Machine-learning estimates, not calculations

Within ML-estimated DFT-HSE06, the Li–Ca complex (Li_Hf–Ca_Hf) in monoclinic HfO2 (P2_1/c, #14) (remark: shallow levels aren't counted) is found to have a transition level ε(5-/3-) measured from the VBM of 2.53 eV.
The Co–Cl complex (Co_i–Cl_Si) in diamond cubic Si (Fd-3m, #227) was studied in ML-DFT-HSE06, where its binding energy Eb for Cl_Si^+ + Co_i^+ → (Cl_Si-Co_i)^2+ (> 0 is attractive) equals 0.44 eV.
Within surrogate DFT-HSE06, Al on C's site next to Be on Si's site in 3C-SiC (F-43m) is found to have a binding energy Eb for Al_C^0 + Be_Si^- → (Al_C-Be_Si)^- (> 0 is attractive) of 2.34 eV.
The H–Ga complex (H_i–Ga_i) in wurtzite GaN (P6_3mc, #186) was studied in ML-DFT-HSE06 (remark: shallow levels aren't counted), where its transition level ε(2+/4+) measured down from the CBM equals 2.29 eV.